Surrogate-model predictions

Formula  Functional  Remark  Result
V$_{3}$Ge(100) [Pm$\bar{3}$n]/WSi$_{2}$(001) [I4/mmm] stack  ML-predicted r2SCAN+rVV10  -  ideal work of separation (W$_{sep}$) 4.4 J m-2
Nb(110) in contact with sinoite-structured Si$_{2}$N$_{2}$O(110)  ML-predicted r2SCAN+rVV10  this method failed its lab check  separation work 2.6 J m-2
AlB$_{2}$(10$\bar{1}$1) [P6/mmm]/TiC(100) [Fm$\bar{3}$m] stack  ML-predicted r2SCAN+rVV10  -  ideal work of separation (W$_{sep}$) 2.5 J m-2
Pm-3m LaMg(100) on I4/m Hf5Te4(100)  ML-predicted r2SCAN+rVV10  -  ideal work of separation (W$_{sep}$) 1.1 J m-2
F-43m ZnSe(110) on Fm-3m Mg2Sn(110)  ML-predicted r2SCAN+rVV10  -  ideal work of separation (W$_{sep}$) 0.5 J m-2
ScAs(100) [Fm$\bar{3}$m]/Au(100) [Fm$\bar{3}$m] stack  ML-predicted r2SCAN+rVV10  -  ideal work of separation (W$_{sep}$) 1.7 J m-2
Sr$_{3}$SnO(110) [Pm$\bar{3}$m]/Bi$_{2}$Ir$_{2}$O$_{7}$(110) [Fd$\bar{3}$m] stack  ML-predicted r2SCAN+rVV10  -  ideal work of separation (W$_{sep}$) 2.1 J m-2
IrO$_{2}$(110) [P4$_{2}$/mnm]/CsICl$_{2}$(01$\bar{1}$2) [R$\bar{3}$m] stack  ML-predicted r2SCAN+rVV10  this method failed a lab check: work of separation  ideal work of separation (W$_{sep}$) 1.3 J m-2